Estimates, from a fitted model

# ML-estimated energy of formation [eV per atom]; ML-estimated Debye temperature [K]; ML-estimated melting temperature T_m [K]
Dy2ZnB4O10: -3.0, 560, 1559
Y3TaTl3Fe5S16: -1.1, 240, 1314
AsScSe₄: -0.79, 200, 988
Ni₃Au: 0.00, 320, 1484
RbNd2ErTa2O10: -3.4, 380, 2105
SrCuCl₄: -1.8, 220, 861
Mn₀.₀₄Fe₀.₉₆N₀.₉₁: -0.22, 490, 1660
Y₄SiO₄: -3.1, 460, 2246